{"formula": "SiO2/HfO2 (amorphous, oxide dipole layer with Nb/Ge = 75/25)", "xc": "ML-r²SCAN", "remark": "a learned potential made the glass; this method failed a lab check; the HfO2 is largely crystalline", "ΔVt [V]": -0.188}